A fitted model's guesses (not simulated directly).

ML-DFT (r2SCAN) run on Sr2LaSn3 (No. 65) finished: estimated band gap E_g = 0.00 eV
ML-r²SCAN+rVV10 run on GePS3 (No. 148), at 300 K finished: lattice thermal conductivity without isotope scattering = 1.58 W m⁻¹ K⁻¹
ML-DFT (r2SCAN) run on film of Ca3Ir on HfO2 (remark: a learned potential made the glass) finished: ideal work of separation with unrelaxed surfaces = 2.68 J m⁻²
ML-RPBE run on CaSnO3 (Pnma), (001) surface finished: H adsorption energy (RPBE) = -0.41 eV
ML-r²SCAN+rVV10 with HSE06 band edges run on Pmmn TaNi3(010) on I41/amd YPO4(110) (remark: this method failed a lab check) finished: Schottky barrier Φ_n = 2.89 eV
ML-r²SCAN+rVV10 run on amorphous B0.41Si0.41Y0.18Ox (remark: a learned potential made the glass) finished: density (d) = 2.78 g/cc
ML-r²SCAN+rVV10 with HSE06 band edges run on cubic BaTe(100)/tetragonal Si3Ge(112) [diamond structure (110)] interface finished: ΔE_v (film relative to the substrate) = -1.03 eV
ML-r²SCAN and r²SCAN+rVV10 run on potassium monophosphide (No. 19) finished: static relative permittivity = 9.5